ML-r²SCAN gives indium-germanium-tellurium glass (12 at.% In, 21 at.% Ge and 67 at.% Te) (remark: a learned potential made the glass) a static dielectric constant of 28.

ML-r²SCAN gives germanium-tellurium-selenium glass (14 at.% Ge, 40 at.% Te and 46 at.% Se) (remark: a learned potential made the glass) a static dielectric constant of 17.

ML-r²SCAN predicts that antimony-selenium-sulfur glass (29 at.% Sb, 54 at.% Se and 17 at.% S) (remark: a learned potential made the glass) has a static dielectric constant of 21.

ML-r²SCAN gives indium-arsenic-selenium glass (14 at.% In, 18 at.% As and 68 at.% Se) (remark: a learned potential made the glass) a static dielectric constant of 14.

ML-r²SCAN predicts that La30.8Al10.3O53.6N5.3 glass (remark: a learned potential made the glass) has a static dielectric constant of 23.

ML-r²SCAN predicts that La-Sr-O glass (cation ratio La:Sr = 54:46) (remark: a learned potential made the glass) has a static dielectric constant of 19.

ML-r²SCAN predicts that amorphous La55Hf25Al20 oxide (remark: a learned potential made the glass) has a static dielectric constant of 21.

ML-r²SCAN gives Sc-Zr-Si-O glass (cation ratio Sc:Zr:Si = 54:25:21) (remark: a learned potential made the glass) a static dielectric constant of 16.

ML-r²SCAN predicts that Ti-Ta-Nb-O glass (cation ratio Ti:Ta:Nb = 55:37:8) (remark: a learned potential made the glass) has a static dielectric constant of 25.

ML-r²SCAN predicts that amorphous Si65C35 at 2.778 g/cm³ (remark: a learned potential made the glass) has a static dielectric constant of 17.

ML-r²SCAN predicts that amorphous Ge36Ga17Se47 (remark: a learned potential made the glass) has a static dielectric constant of 19.

ML-r²SCAN predicts that amorphous Al55Hf29Nb16 oxide (remark: a learned potential made the glass) has a static dielectric constant of 14.

ML-r²SCAN predicts that La-Hf-Sc-O glass (cation ratio La:Hf:Sc = 49:38:13) (remark: a learned potential made the glass) has a static dielectric constant of 23.

ML-r²SCAN gives Hf22.3Zr8.6Lu4.3Si3.9O30.4N30.4 glass (remark: a learned potential made the glass) a static dielectric constant of 23.

ML-r²SCAN predicts that Si-P-Y-O glass (cation ratio Si:P:Y = 57:37:6) (remark: a learned potential made the glass) has a static dielectric constant of 4.6.

ML-r²SCAN gives Ta-Sc-Ti-Ge-O glass (cation ratio Ta:Sc:Ti:Ge = 60:23:15:2) (remark: a learned potential made the glass) a static dielectric constant of 20.

ML-r²SCAN gives Si-doped Ta2O5 glass (14 cation % Si) (remark: a learned potential made the glass) a static dielectric constant of 16.

ML-r²SCAN predicts that amorphous Si61Al27Mg12 oxide (remark: a learned potential made the glass) has a static dielectric constant of 5.4.

ML-r²SCAN gives amorphous Zr42N26H32 at 2.262 g/cm³ (remark: a learned potential made the glass) a static dielectric constant of 18.

ML-r²SCAN gives Sn-Al-In-W-O glass (cation ratio Sn:Al:In:W = 33:30:20:17) (remark: a learned potential made the glass) a static dielectric constant of 13.

ML-r²SCAN predicts that amorphous Si59Al21Y11Ge9 oxide (remark: a learned potential made the glass) has a static dielectric constant of 5.9.

ML-r²SCAN gives Ta-Al-Si-O glass (cation ratio Ta:Al:Si = 57:36:7) (remark: a learned potential made the glass) a static dielectric constant of 12.

ML-r²SCAN gives amorphous Ca20Zn7Se43Si30 (remark: a learned potential made the glass) a static dielectric constant of 11.

ML-r²SCAN predicts that ZTO glass (Zn:Sn = 94:6) (remark: a learned potential made the glass) has a static dielectric constant of 13.

ML-r²SCAN predicts that arsenic-tellurium-sulfur glass (18 at.% As, 35 at.% Te and 47 at.% S) (remark: a learned potential made the glass) has a static dielectric constant of 17.

ML-r²SCAN gives Si0.23B0.426C0.344:H glass (39 at.% H, mass density 3.434 g cm⁻³) (remark: a learned potential made the glass) a static dielectric constant of 11.

ML-r²SCAN gives Sn-Ga-W-O glass (cation ratio Sn:Ga:W = 52:27:21) (remark: a learned potential made the glass) a static dielectric constant of 13.

ML-r²SCAN gives amorphous Nb57Sr43 oxide (remark: a learned potential made the glass) a static dielectric constant of 16.

ML-r²SCAN predicts that Zn-doped ZrO2 glass (4 cation % Zn) (remark: a learned potential made the glass) has a static dielectric constant of 24.

ML-r²SCAN gives La-Nb-O glass (cation ratio La:Nb = 54:46) (remark: a learned potential made the glass) a static dielectric constant of 23.

ML-r²SCAN gives amorphous Nb64Hf23Si13 oxide (remark: a learned potential made the glass) a static dielectric constant of 17.

ML-r²SCAN predicts that amorphous W44B43Ti13 oxide (remark: a learned potential made the glass) has a static dielectric constant of 8.